# Machine-learning estimates for real and hypothetical materials (not first-principles results)

According to ML-r2SCAN+rVV10, CaMn2Sb2 (space group P-3m1, no. 164) (remark: without LO-TO splitting) has a highest zone-center phonon frequency of 214 cm-1.

At the ML-r2SCAN+rVV10 level, the KBr(001) (rock salt structure)–Y(0001) interface (remark: this method failed a lab check) shows a work of separation of 0.41 J/m².